Machine-learning estimates, not calculations

[ML-estimated r²SCAN+rVV10] Ibam Ti₆Ge₅ (010) on an I4̄2m Ag₂ZnSnS₄ (001) substrate (remark: this method failed a lab check: work of separation): separation work = 1.4 J/m2
[ML-estimated r²SCAN+rVV10] P42/mnm TaO2(100) on P4/mbm Mo3B2(110): separation work = 2.8 J/m2
[ML-estimated r²SCAN+rVV10] Fd3̄m C (110) on a Fm3̄m Cs₂TeCl₆ (111) substrate: separation work = 0.3 J/m2
[ML-estimated r²SCAN+rVV10] P4/mmm MnPt (001) on an I4₁/a BaWO₄ (001) substrate (remark: this method failed a lab check: work of separation): separation work = 1 J/m2
[ML-estimated r²SCAN+rVV10] P4/mmm CoPt (001) on a P4₂/mnm RuO₂ (101) substrate: separation work = 3.4 J/m2
[ML-estimated r²SCAN+rVV10] P3̄m1 La₂O₂S (0001) on a P6₃/mmc MoTe₂ (0001) substrate: separation work = 0.4 J/m2
[ML-estimated r²SCAN+rVV10] TiAl(101) on PbWO4(101) (scheelite structure) (remark: this method failed a lab check: a work of adhesion's change between two substrates): ideal work of separation (W_sep) = 0.9 J/m2
[ML-estimated r²SCAN+rVV10] P6₃/mmc MnAs (101̄0) on a Fd3̄m CoAl₂O₄ (100) substrate (remark: this method failed a lab check: work of separation): separation work = 1.6 J/m2
[ML-estimated r²SCAN+rVV10] P4₂/mnm GeO₂ (100) on an I4̄2d CuAlTe₂ (110) substrate: separation work = 0.9 J/m2
[ML-estimated r²SCAN+rVV10] Pmmn Cu3Al(001) on Fm-3m Au(100): separation work = 2.7 J/m2
[ML-estimated r²SCAN+rVV10] Cmcm YSi (010) on a P3̄m1 SrMg₂As₂ (0001) substrate (remark: this method failed a lab check: work of separation): separation work = 1.4 J/m2
[ML-estimated r²SCAN+rVV10] Ir (001) on top of K-terminated KMgF₃ (001) (remark: this method failed a lab check: a work of adhesion's change between two substrates): ideal work of separation (W_sep) = 0.4 J/m2
[ML-estimated r²SCAN+rVV10] Fm3̄m HfB₁₂ (100) on a Fm3̄m HfN (100) substrate: separation work = 3 J/m2
[ML-estimated r²SCAN+rVV10] R-3m LiPb(01-12) on C2/m HgCdO2(11-1) (remark: this method failed a lab check: work of separation): separation work = 1.2 J/m2
[ML-estimated r²SCAN+rVV10] P6₃/mmc AuSn (0001) on a P6/mmm TaB₂ (101̄1) substrate: separation work = 2.1 J/m2
[ML-estimated r²SCAN+rVV10] Im-3m Mo(110) on F-43m CdTe(100) (remark: this method failed a lab check: work of separation): separation work = 1.9 J/m2
[ML-estimated r²SCAN+rVV10] Pnma BaI₂ (001) on a Pnma GeS (100) substrate: separation work = 0.3 J/m2
[ML-estimated r²SCAN+rVV10] Pnma SrRuO₃ (100) on a P6₃/mmc Ti₂InN (0001) substrate: separation work = 4.2 J/m2
[ML-estimated r²SCAN+rVV10] P6₃/mmc Ti₂GaC (0001) on a Pnnm OsP₂ (010) substrate (remark: this method failed a lab check: work of separation): separation work = 5.6 J/m2
[ML-estimated r²SCAN+rVV10] P4/nmm TaMoN(001) on I4/mmm Y2BiO2(001): separation work = 1.7 J/m2
[ML-estimated r²SCAN+rVV10] Pm3̄m CsPbBr₃ (100) on a C2/m SrBi₂O₄ (100) substrate: separation work = 0.3 J/m2
[ML-estimated r²SCAN+rVV10] P4₂/n Nb₃Si (110) on a P2₁2₁2₁ ZnO₂H₂ (001) substrate (remark: this method failed a lab check: work of separation): separation work = 2.5 J/m2
[ML-estimated r²SCAN+rVV10] P6₃/mmc Ho (0001) on a Fm3̄m Rb₂S (111) substrate (remark: this method failed a lab check: work of separation): separation work = 0.6 J/m2
[ML-estimated r²SCAN+rVV10] Pnma NiSi(001) on Pm-3m YZn(111): separation work = 2.8 J/m2
[ML-estimated r²SCAN+rVV10] Fm3̄m Cu (110) on a Pnma MoO₃ (100) substrate (remark: this method failed a lab check: work of separation): separation work = 1.3 J/m2
[ML-estimated r²SCAN+rVV10] I4/mcm Ir3Si(110) on Pmmn CuTe(001): separation work = 1.8 J/m2
[ML-estimated r²SCAN+rVV10] I4/mmm Ca₄Bi₂O (001) on a P3̄m1 Ho₂O₂Se (0001) substrate: separation work = 0.6 J/m2
[ML-estimated r²SCAN+rVV10] Cmce Bi₂TeO₆ (010) on a P4̄m2 Si₃Ge (112) [diamond structure (110)] substrate: separation work = 2.9 J/m2
[ML-estimated r²SCAN+rVV10] Pm-3m SrHg(100) on I4/mmm SrGa4(112): separation work = 1.3 J/m2
[ML-estimated r²SCAN+rVV10] Pm-3m VTc(111) on R-3m Sb2Te2Se(0001) (remark: this method failed a lab check: work of separation): separation work = 2.3 J/m2
[ML-estimated r²SCAN+rVV10] Pm3̄m ScAl₃ (111) on a Pnma SrZnO₂ (100) substrate (remark: this method failed a lab check: work of separation): separation work = 1.4 J/m2
[ML-estimated r²SCAN+rVV10] Pm3̄m LaSn₃ (110) on a Pnma CaZrO₃ (100) substrate (remark: this method failed a lab check: work of separation): separation work = 1 J/m2